Values estimated by a neural network for real and hypothetical materials (not simulated directly)

## rhombohedral Mg2ZrNi9 (#166), neutral vacancy on the Mg sublattice, at the Mg-rich extreme
ML-DFT-r2SCAN results
formation energy: 2.55 eV

## (010) orthorhombic Zr8Bi surface (#63)
ML-DFT-r2SCAN results
DFT-r2SCAN NH3 adsorption energy: -1.24 eV

## (221) orthorhombic TiVPd2 surface (#63)
an ML model of the study of adsorption in HSE06 (starting from r2SCAN's structures) results
E_ads(H) from HSE06: -0.90 eV

## monoclinic Bi4PdPtRh2 (#3)
ML-DFT-r2SCAN results
plasma energy ħω_p: 4.37 eV

## CsGeI3(11-20)/BaSnF6(11-20) interface
ML-r2SCAN+rVV10 results
remark: this method failed a lab check
work of separation (WoS): 0.19 J m⁻²

## a-Co-W-B-Zr (18 at.% W, 17 at.% B and 13 at.% Zr, balance Co)
ML-DFT-r2SCAN results
remark: a learned potential made the glass
formation energy per atom (E_form): 0.01 eV atom⁻¹

## NiPtAu (I4mm)
ML-DFT-r2SCAN results
resistivity ρ at 300 K: 5.8 μΩ cm

## monoclinic BaAs2O6 (#15)
ML-DFT-r2SCAN results
conduction-band effective mass: 0.52 m_0

## Ca3Ga2Si3O12 garnet
ML-r2SCAN, averaged at 300 K, over all directions results
⟨mh*⟩: 7.1 m_0

## (110) monoclinic lanthanum tantalate surface (#14)
ML-DFT-r2SCAN results
IP: 6.67 eV

## triclinic silver pyrosulfate (#2)
ML-DFT-HSE06 results
clamped-ion dielectric permittivity ε(∞): 2.84

## rhombohedral ZrSnO3 (#148), Cu interstitial
an ML model of the study of a defect (r2SCAN+rVV10, against HSE06's band edges) results
remark: further charges may be stable
defect formation energy E_f (EF at midgap, most favorable chemical potentials): 1.43 eV

## monoclinic Mn5TiO12 (#12)
ML-r2SCAN+U results
heat of formation: -1.98 eV atom⁻¹

## HfGa2Ni9 (R-3m), Hf and Ga on each other's sites, charge: 0
ML-DFT-r2SCAN results
formation energy of a close antisite pair: 0.58 eV

## In9B3As8P4 (R-3), Ge on In's site
ML-DFT-HSE06 results
remark: further charges may be stable
(+1/0) donor level above the valence band: 0.89 eV

## melt-quenched amorphous InSbTe3
ML-r2SCAN with HSE06's shift results
remark: a learned potential made the glass; this method failed a lab check
predicted optical band gap Eg from the Tauc plot: 0.79 eV